Predictions of a model fitted to DFT for materials that may not exist:

When Li2N12Rh3Pd3 (P-6m2) is calculated with ML-r²SCAN, the E_f is 0.06 eV per atom.
We ran ML-r²SCAN on LaTiPt3 (P63/mmc) and found that its shear modulus G is 50 GPa.
We ran ML-HSEsol on CuSiO3 (P-1) and found that its estimated energy gap is 4.14 eV.
We ran ML-r²SCAN+rVV10 with HSE06 band edges on rhombohedral B(11-20) covered by cubic Cu3VS4(110) and found that its band offset VBM(Cu3VS4) − VBM(B) is -1.37 eV.
We ran ML-r²SCAN on Sr2Gd2O5 (C2/m, no. 12) (remark: without LO-TO splitting) and found that its ω_max(Γ) is 523 cm⁻¹.
We ran ML-r²SCAN on YB2/ZnTe(110) and found that its interface energy is 0.45 J/m2.
When Ti3Zn3Cr2Ag6O18 (Pna2_1, no. 33) is calculated with ML-HSE, the low-frequency dielectric constant is 14.5.
We ran ML-GW (G0W0 from r²SCAN) on TbBi2O4Br (P4/mmm, no. 123) (remark: 4f levels left out) and found that its estimated energy gap is 2.72 eV.
We ran ML-r²SCAN with HSE06 band edges on PdZn/3C-SiC(110) (remark: this method failed a lab check) and found that its electron injection barrier is 0.72 eV.
We ran ML-r²SCAN on ZrW2/AlN(10-10) and found that its interface energy is 2.27 J/m2.
When a GaN channel with a B0.8Ba0.2O1.4 dielectric is calculated with ML-r²SCAN with hybrid band edges (remark: a learned potential made the glass; this method failed a lab check), the electron barrier height is 3.34 eV.
When Te3Mo2O15 (Cmc2_1, no. 36) is calculated with ML-r²SCAN+rVV10, the bulk elastic modulus is 86 GPa.
We ran ML-r²SCAN on Zr19Mn2Cu6 (C2/m, no. 12) and found that its estimated energy gap is 0.00 eV.
We ran ML-HSE06, on the structure from r²SCAN+U on Ni5S2O3 (Pmn2_1, no. 31) and found that its ε∞ (HSE06) is 7.20.
When the (13-2) surface plane of C32H24N6O2 (P-1, no. 2) (from the bulk band edges) is calculated with ML-r²SCAN, the ionization potential (IP) is 5.46 eV.
We ran ML-r²SCAN on a dilute Sn solute in body-centered cubic Mo and found that its solution enthalpy referenced to the pure solute element is 0.58 eV.
We ran ML-r²SCAN on Mn2Fe2Cu3Ni4Pd (C222, no. 21) and found that its E_f is -0.10 eV per atom.
When amorphous Co76Si14B10 is calculated with ML-r²SCAN (remark: a learned potential made the glass), the density (d) is 7.97 g/cm^3.
We ran ML-r²SCAN on Sc2NbZn6 (F-43m, no. 216) and found that its unscreened plasma frequency is 2.92 eV.
When Ga3Mo on amorphous ZrO2 is calculated with ML-r²SCAN (remark: a learned potential made the glass), the unrelaxed Wad is 0.82 J/m2.
When Al3Sc(111) in contact with LiAlO2(100) is calculated with ML-r²SCAN+rVV10 (remark: this method failed a lab check), the reversible work per unit area to separate the interface into two free surfaces is 0.53 J/m2.
We ran ML-r²SCAN on LiGaO2 (R-3m, no. 166) and found that its r2SCAN-calculated ε_inf is 3.44.
We ran ML-r²SCAN+rVV10 with HSE06 band edges on Im-3m Nb(111) on Cmc21 Sr2Nb2O7(010) (remark: this method failed a lab check) and found that its electron injection barrier is -0.01 eV.
When KMgBr3 (R-3, no. 148) is calculated with ML-r²SCAN+rVV10, the E_f is -1.81 eV per atom.